Note: every value here is a machine-learned estimate of the named method's result; none was calculated or measured. Some random noise has been added.

Within ML-estimated r2SCAN, the relaxed work of separation for Au(001) deposited over 1.1e15 Cl atoms per square centimetre on IrO2(100) (rutile structure) (remark: not checked against measurements) comes to 1.2 J/m2.
Density functional theory with ML-estimated r2SCAN puts the segregation energy per dopant atom for a substitutional S atom at the interface of SiGe(001) with an overlayer of Ga (remark: an idealized interface) at -2.1 eV.
For the pair binding strength (energy by which the neutral pair lies below its separate neutral constituents) of Cl at a site normally held by N in the first coordination shell of B at an interstitial site in GaN, ML-estimated HSE06 yields about 0.04 eV.
If you need the interfacial dopant segregation energy for an extra vanadium atom between lattice sites located at the Si(111)/NiGe (MnP type) boundary (remark: an idealized interface), ML-estimated r2SCAN gives -2.17 eV.
Modelling a single Bi4V defect in Ge (Fd-3m) with the Pt interstitial attached with ML-estimated HSE06, one finds that the trapping energy (energy released when the neutral cluster binds one more neutral interstitial) is 1.3 eV.
For reference, the ML-estimated HSE06 binding energy (neutral pair relative to its separate neutral parts, positive if bound) for SiGe containing one Fe atom in place of a host Ge atom and Mn at an interstitial site as nearest neighbours is about 2.1 eV.
Within ML-estimated HSE06, the neutral complex binding energy for a pair of adjacent defects in silicon comprising one W atom in an interstitial position and a single Al interstitial comes to 1.1 eV.
In the case of a complex of In occupying one Ge site and substitutional Sb on the Ge site at nearest-neighbour separation in SiGe, the pair binding energy (energy of the isolated neutral defects minus that of the neutral pair) from ML-estimated HSE06 is about 1.5 eV.
According to ML-estimated r2SCAN+rVV10, the interfacial work of separation for the In(101)/rock salt-type ZrC(110) junction incorporating H at a coverage of 1.00 ML (remark: this method has passed no lab check, and failed one on pairs that react) equals 0.9 J/m2.
System: a vacancy on the Al sublattice in α-Al2O3 after capturing Ni at an interstitial site; functional: ML-estimated HSE06; neutral complex binding energy: about 11.1 eV.
Question: For CuPd(110) on SiO2(111) (α-cristobalite structure) with 0.33 ML of N where the two meet (remark: not checked against measurements), what is the work of separation (relaxed separated slabs minus the joined interface, per unit area, with the impurity on its preferred side) in ML-estimated r2SCAN? Answer: 0.1 J/m².
According to ML-estimated r2SCAN, the best-site segregation energy for the Ge_Si substitutional defect placed at the Ta2B-on-Si(001) interface (remark: an idealized interface) equals about -0.2 eV.
For Ir(001) in contact with rutile-type TiO2(100) across an interface containing Cl at a coverage of 0.82 ML (remark: not checked against measurements), the work of separation after relaxation at the ML-estimated r2SCAN level of theory is 0.03 J/m2.
Going by ML-estimated r2SCAN+rVV10, the work of separation (relaxed, with the impurity staying on whichever surface gives the lower energy) for the Pt(111)/rutile-type SnO2(110) stack with H at a coverage of 0.80 ML between the layers (remark: this method failed a lab check: a work of adhesion's change between two substrates) should be about 0.75 J/m².
Note that the ML-estimated r2SCAN film-substrate work of separation (including relaxation, with the impurity remaining on the surface where it is more stable) for the Cu3Au(111)/TiSi2(111) (C49 structure) junction incorporating H impurities at 1.0e15 cm⁻² (remark: not checked against measurements) is 1.33 J/m².
With the ML-estimated HSE06 functional, the binding energy (neutral pair relative to its separate neutral parts, positive if bound) for the first-neighbour pair formed by a single C atom replacing Si and a single O interstitial in SiGe, ordered as zinc blende (the real alloy is random) works out to 0.4 eV.
The short answer is that the ML-estimated r2SCAN+rVV10 relaxed film-substrate work of separation for a film of Al(001) on HfSi2(111) (C49 structure) with C at 1/3 monolayer coverage at the interface (remark: this method has passed no lab check, and failed one on pairs that react) is 1.70 J/m².
